Values estimated by a neural network.

ML-r2SCAN+rVV10 gives monoclinic V-Zr-Mo compound VZrMo in C2/m a modulus of elasticity in tension of 143 GPa.
ML-r2SCAN predicts that monoclinic ordered GeTe₀.₃₇₅Se₀.₅S₁.₁₂₅ in C2 has a modulus of elasticity in tension of 27.0 GPa.
ML-r2SCAN predicts that orthorhombic CaGaB₂O₆H in Pna2₁ has a modulus of elasticity in tension of 134 GPa.
ML-r2SCAN gives LiC3N4 in C2/m a modulus of elasticity in tension of 26.5 GPa.
ML-r2SCAN gives hexagonal Ti₄SbC₂As in P6̄m2 a modulus of elasticity in tension of 203 GPa.
ML-r2SCAN predicts that orthorhombic La-Rh-Mn compound La₂RhMn₁₀ in Pbam has a modulus of elasticity in tension of 104 GPa.
ML-r2SCAN predicts that trigonal Hf₇IrO₁₆ (hafnium iridium oxide) in P3̄m1 has a modulus of elasticity in tension of 237 GPa.
ML-r2SCAN gives rhombohedral In₄ZnScMgY₅ in R3̄m a modulus of elasticity in tension of 85 GPa.
ML-r2SCAN+rVV10 predicts that orthorhombic Ga₂TlNa₁₅Ge₇Te₁₈Se₇ in Cmc2₁ has a modulus of elasticity in tension of 23.9 GPa.
ML-r2SCAN gives tetragonal Mo-Fe-Al compound Mo₇Fe₂Al in P4/mmm a modulus of elasticity in tension of 270 GPa.
ML-r2SCAN gives YNiGaGe2 in Cmmm a modulus of elasticity in tension of 140 GPa.
ML-r2SCAN gives Li8Mg3Zn3Se10 in Pmm2 a modulus of elasticity in tension of 54 GPa.
ML-r2SCAN predicts that tetragonal SrCrRhP₂ (strontium chromium rhodium phosphide) in I4̄m2 has a modulus of elasticity in tension of 107 GPa.
ML-r2SCAN predicts that tetragonal PdMgCrO₆ (palladium magnesium chromium oxide) in P4₂nm has a modulus of elasticity in tension of 213 GPa.
ML-r2SCAN+rVV10 gives Zn2SiNi4Ge2O12 in P-1 a modulus of elasticity in tension of 179 GPa.
ML-r2SCAN gives hexagonal FeRe₃Ge₄ (iron rhenium germanide) in P6₃/m a modulus of elasticity in tension of 226 GPa.